Machine-learning estimates, not calculations

We ran ML-r²SCAN+rVV10 on Pb2OClF(010) on a Ba2ZnO3(001) substrate and found that its work per unit area to separate the interface into two free surfaces is 0.66 J m-2.
When P6/mmm NbAu2(11-20) on Fm-3m Ba2MgWO6(110) is calculated with ML-r²SCAN+rVV10 (remark: this method failed a lab check: work of separation), the work per unit area to separate the interface into two free surfaces is 2.21 J m-2.
When AlInP2(112) [zincblende (110)] on a ScPtSb(110) substrate is calculated with ML-r²SCAN+rVV10, the work per unit area to separate the interface into two free surfaces is 1.35 J m-2.
We ran ML-r²SCAN+rVV10 on TiO2(100) [P42/mnm] on a Se(10-10) substrate and found that its work per unit area to separate the interface into two free surfaces is 0.22 J m-2.
When ThTe(111) on a Na2S(111) substrate is calculated with ML-r²SCAN+rVV10 (remark: this method failed a lab check: work of separation), the work per unit area to separate the interface into two free surfaces is 0.56 J m-2.
When Na(110) on TaN-ended Ta2N(−12−11) (ε-Fe2N structure) is calculated with ML-r²SCAN+rVV10 (remark: this method has passed no lab check, and failed one on pairs that react), the reversible work per unit area to separate the interface into two free surfaces is 1.21 J m-2.
When HfC(110) with a Fe(110) overlayer is calculated with ML-r²SCAN+rVV10 (remark: this method has passed no lab check, and failed one on pairs that react), the reversible work per unit area to separate the interface into two free surfaces is 4.75 J m-2.
We ran ML-r²SCAN+rVV10 on P6/mmm MgB2(10-11) on Fm-3m TiN(100) and found that its work per unit area to separate the interface into two free surfaces is 1.7 J m-2.
We ran ML-r²SCAN+rVV10 on TaSb2(001) on a Ba3SiO5(110) substrate (remark: this method failed a lab check: work of separation) and found that its work per unit area to separate the interface into two free surfaces is 1.89 J m-2.
When Zr-terminated SrZrO3(010) with an Al3Sc(111) overlayer is calculated with ML-r²SCAN+rVV10 (remark: this method failed a lab check: a work of adhesion's change between two substrates), the reversible work per unit area to separate the interface into two free surfaces is 1.37 J m-2.
When B-terminated MgB2(0001) with a Ba(110) overlayer is calculated with ML-r²SCAN+rVV10 (remark: this method has passed no lab check, and failed one on pairs that react), the reversible work per unit area to separate the interface into two free surfaces is 2.95 J m-2.
We ran ML-r²SCAN+rVV10 on tetragonal MoO2(101) on a V6C5(0001) substrate and found that its work per unit area to separate the interface into two free surfaces is 3.33 J m-2.
We ran ML-r²SCAN+rVV10 on NdSe(100) on a c-BN(110) substrate (remark: this method failed a lab check: work of separation) and found that its work per unit area to separate the interface into two free surfaces is 1.05 J m-2.
When ZrB2(10-11) on a Li3As(0001) substrate is calculated with ML-r²SCAN+rVV10 (remark: this method failed a lab check: work of separation), the work per unit area to separate the interface into two free surfaces is 1.42 J m-2.
When Pm-3m PrCd(110) on Fd-3m ZnAl2O4(100) is calculated with ML-r²SCAN+rVV10 (remark: this method failed a lab check: work of separation), the work per unit area to separate the interface into two free surfaces is 2.75 J m-2.
We ran ML-r²SCAN+rVV10 on P63/mmc Os(10-10) on Pm-3m CsPbBr3(110) (remark: this method failed a lab check: work of separation) and found that its work per unit area to separate the interface into two free surfaces is 0.99 J m-2.
We ran ML-r²SCAN+rVV10 on ThO2(111) with an In(101) overlayer (remark: this method failed a lab check: a work of adhesion's change between two substrates) and found that its reversible work per unit area to separate the interface into two free surfaces is 0.54 J m-2.
When SnF3(110) on a KLaS2(10-14) substrate is calculated with ML-r²SCAN+rVV10, the work per unit area to separate the interface into two free surfaces is 0.49 J m-2.
When Cmcm CaAg(111) on P63/mmc Ti2AlN(0001) is calculated with ML-r²SCAN+rVV10, the work per unit area to separate the interface into two free surfaces is 2.42 J m-2.
We ran ML-r²SCAN+rVV10 on Gd2BiO2(101) on a Ca(110) substrate and found that its work per unit area to separate the interface into two free surfaces is 1.76 J m-2.
When Ti2Se(110) on a cubic ZrO2(111) substrate is calculated with ML-r²SCAN+rVV10 (remark: this method failed a lab check: work of separation), the work per unit area to separate the interface into two free surfaces is 2.14 J m-2.
We ran ML-r²SCAN+rVV10 on ZrNi3(0001) on a TiS2(0001) substrate (remark: this method failed a lab check: work of separation) and found that its work per unit area to separate the interface into two free surfaces is 2.14 J m-2.
We ran ML-r²SCAN+rVV10 on Li(110) on a SrCl2(110) substrate (remark: this method failed a lab check: work of separation) and found that its work per unit area to separate the interface into two free surfaces is 0.46 J m-2.
We ran ML-r²SCAN+rVV10 on TiB(101) on a bcc W(111) substrate and found that its work per unit area to separate the interface into two free surfaces is 4.9 J m-2.
We ran ML-r²SCAN+rVV10 on LaZn(100) on a ZrPtGe(100) substrate and found that its work per unit area to separate the interface into two free surfaces is 3.15 J m-2.
We ran ML-r²SCAN+rVV10 on TaP(103) on a Li(110) substrate and found that its work per unit area to separate the interface into two free surfaces is 2.25 J m-2.
We ran ML-r²SCAN+rVV10 on Pm-3m VIr3(100) on P-3m1 Ni2In3(0001) and found that its work per unit area to separate the interface into two free surfaces is 3.45 J m-2.
When GeSe(001) on an Ag2BaS2(0001) substrate is calculated with ML-r²SCAN+rVV10, the work per unit area to separate the interface into two free surfaces is 0.45 J m-2.
We ran ML-r²SCAN+rVV10 on Bi2Se3(0001) on a TlInTe2(100) substrate and found that its work per unit area to separate the interface into two free surfaces is 0.24 J m-2.
When LiGa(111) on a TiC(100) substrate is calculated with ML-r²SCAN+rVV10, the work per unit area to separate the interface into two free surfaces is 1.59 J m-2.
We ran ML-r²SCAN+rVV10 on P-62m Pt2Ge(10-10) on Cmcm HfGe2(010) and found that its work per unit area to separate the interface into two free surfaces is 3.28 J m-2.
When Cmmm Nb5B6(010) on Pm-3m AuZn(110) is calculated with ML-r²SCAN+rVV10, the work per unit area to separate the interface into two free surfaces is 3.42 J m-2.